Properties of ZrNa3Se4
ML-estimated direct band gap: 2.77 electron volts
The ML-estimated direct gap of RbZnAsS4 (room temperature) is 2.8 electron volts.
- CaPdTeS6: ML-estimated direct energy gap ~ 0.33 electronvolts